Estimates for ideal, clean interfaces

When beryllium selenide (110) on top of Mg₃Nb₆O₁₁ (112̄0) is calculated with ML-estimated r2SCAN+rVV10, the work of separation is 1.01 J/m².
We ran ML-estimated r2SCAN+rVV10 on praseodymium dihydride (111) on top of RbDyO₂ (101̄4) (remark: this method failed a lab check: work of separation) and found that its work of separation is 0.96 J/m².